Surrogate-model predictions:

1L-MoSe₂ on a Cu(110) electrode
functional: ML-r2SCAN+rVV10 with HSE06 band edges
remark: this method failed a lab check
n-type barrier height: 0.59 eV

1L-GeS on a Ta(111) electrode
functional: ML-r2SCAN+rVV10 with HSE06 band edges
remark: this method failed a lab check
n-type barrier height: 1.27 eV

1L-SnSe₂ on a Rh(100) electrode
functional: ML-r2SCAN+rVV10 with HSE06 band edges
remark: this method failed a lab check
n-type barrier height: 0.26 eV

1L-GeS on an As(0001) electrode
functional: ML-r2SCAN+rVV10 with HSE06 band edges
remark: this method failed a lab check
n-type barrier height: 1.28 eV